A fitted model's guesses for possibly hypothetical materials (not simulated directly).

When the (211) surface of Zr-Pt compound Zr2Pt (I4/mcm) is calculated with ML-r²SCAN, the isotropic part of the surface stress tensor (positive for tension) is 1.52 N/m.

We ran ML-r²SCAN on the Zn-La-Pd compound Zn2La3Pd7 (P2/m) and found that its imaginary part of the interband dielectric function at 1 eV is 31.2.